Task: estimate the ML-r²SCAN result for NaBr (sodium bromide) (Fm-3m, no. 225).
Answer: highest phonon frequency 206 cm-1

Task: estimate the ML-r²SCAN result for VTa12W2 (C2/c, no. 15).
Answer: highest phonon frequency 217 cm-1

Task: estimate the ML-r²SCAN result for Rb2HfS3 (Cmcm, no. 63).
Answer: highest phonon frequency 423 cm-1

Q: What does ML-r²SCAN give for Si3(BO3)4 (I-43d, no. 220)?
A: The highest phonon frequency is 1531 cm-1.

Q: What does ML-r²SCAN give for BaCO3 (barium carbonate) (P-62c, no. 190)?
A: The highest phonon frequency is 1572 cm-1.

Task: estimate the ML-r²SCAN result for FeMgAsO (R-3m, no. 166).
Answer: highest phonon frequency 562 cm-1

Task: estimate the ML-r2SCAN+rVV10 result for HgBeSe2 (R3m).
Answer: highest phonon frequency 529 cm-1

Q: What does ML-r²SCAN give for Ag3SiF7 (Cm)?
A: The highest phonon frequency is 812 cm-1.

Q: What does ML-r2SCAN+U+rVV10 give for KMnH3 (Pnma, no. 62)?
A: The highest phonon frequency is 1555 cm-1.

Q: What does ML-r2SCAN+rVV10 give for Sc(OH)2Cl (Pmma, no. 51)?
A: The highest phonon frequency is 3768 cm-1.

Q: What does ML-r²SCAN give for BaGe5Se11 (Pnma, no. 62)?
A: The highest phonon frequency is 322 cm-1.

Q: What does ML-r²SCAN give for Sc5As4 (P2_1/c, no. 14)?
A: The highest phonon frequency is 289 cm-1.

Task: estimate the ML-r²SCAN result for RaTiO3 (R3m).
Answer: highest phonon frequency 715 cm-1

Q: What does ML-r2SCAN+rVV10 give for Sn2O5 (P2_1/c, no. 14)?
A: The highest phonon frequency is 924 cm-1.

Task: estimate the ML-r²SCAN result for RhSn2 (Cmce, no. 64).
Answer: highest phonon frequency 208 cm-1

Task: estimate the ML-r²SCAN result for ErIr(CN)6 (P63/mmc).
Answer: highest phonon frequency 2341 cm-1

Q: What does ML-r2SCAN+rVV10 give for Cs2PtCl6 (cesium chloroplatinate) (Fm-3m, no. 225)?
A: The highest phonon frequency is 335 cm-1.

Q: What does ML-r²SCAN give for BaSi(PO4)N (P3221)?
A: The highest phonon frequency is 1265 cm-1.

Q: What does ML-r²SCAN give for ScFe11O17 (P6_3/mmc, no. 194)?
A: The highest phonon frequency is 700 cm-1.

Q: What does ML-r2SCAN+rVV10 give for NaV4AuF24 (P-1, no. 2)?
A: The highest phonon frequency is 851 cm-1.

Q: What does ML-r²SCAN give for GeTc2 (Immm, no. 71)?
A: The highest phonon frequency is 282 cm-1.

Q: What does ML-r²SCAN give for Ba2LaTaP4 (Pmn2_1, no. 31)?
A: The highest phonon frequency is 405 cm-1.

Q: What does ML-r²SCAN give for VBi4 (C2/c, no. 15)?
A: The highest phonon frequency is 217 cm-1.

Task: estimate the ML-r²SCAN result for PbGaAsO5 (P3_1, no. 144).
Answer: highest phonon frequency 910 cm-1

Q: What does ML-r²SCAN give for Ca2ZnAsP (Cmc2_1, no. 36)?
A: The highest phonon frequency is 331 cm-1.

Q: What does ML-r2SCAN+rVV10 give for Pd2SbSe2 (Pn-3)?
A: The highest phonon frequency is 209 cm-1.

Q: What does ML-r²SCAN give for HfPdIn (P-62m, no. 189)?
A: The highest phonon frequency is 210 cm-1.

Task: estimate the ML-r2SCAN+rVV10 result for ordered Cs0.75Li0.25ScS2 (Cc, no. 9).
Answer: highest phonon frequency 391 cm-1

Task: estimate the ML-r²SCAN result for Ba2ScO3F (I4mm, no. 107).
Answer: highest phonon frequency 658 cm-1

Q: What does ML-r2SCAN+rVV10 give for CsAg3S2 (P-3m1)?
A: The highest phonon frequency is 339 cm-1.

Q: What does ML-r²SCAN give for NaP2 (Cmce, no. 64)?
A: The highest phonon frequency is 508 cm-1.

Task: estimate the ML-r2SCAN+rVV10 result for Eu(NH3)2(BH4)2 (Pbcn, no. 60).
Answer: highest phonon frequency 3095 cm-1